# Surrogate-model predictions (not first-principles results)

At the ML model of a dielectric-dependent hybrid+SOC level, a β-Al$_{1.25}$In$_{0.5}$Ga$_{0.25}$O$_{3}$/β-Al$_{1.5}$In$_{0.25}$Ga$_{0.25}$O$_{3}$ heterostructure, strained to β-Al$_{0.75}$Ga$_{1.25}$O$_{3}$ (001) (remark: this method failed a lab check) shows a conduction-band offset (second layer minus the first layer) of 0.50 eV.

According to ML-r²SCAN, the (001) surface of Ti$_{4}$Ta$_{2}$O$_{13}$ in C2/c has an IP of 7.57 eV.

At the ML-r²SCAN level, the (10$\bar{2}$) surface of Ru$_{2}$ZnIn in C2/m shows a workfunction of 4.55 eV.

According to ML-r²SCAN, Ta5Nb8C6 in R-3m has an estimated bandgap energy of 0.00 eV.

At the ML-r²SCAN level, amorphous Si52Mg22Zr19La7 oxynitride with 50% N (remark: a learned potential made the glass) shows an ε$_{s}$ of 13.3.

According to ML-r²SCAN, the (120) surface of PaCu3 in Pmmn has a γ$_{surf}$ of 1.59 J m-2.

At the ML-r²SCAN level, amorphous Si89Ta11 oxynitride with 12% N (remark: a learned potential made the glass) shows a formation energy of -2.63 eV/atom.

At the ML-r²SCAN level, GeSc$_{6}$Te$_{4}$ in Cmcm shows an ω$_{p}$ of 1.99 eV.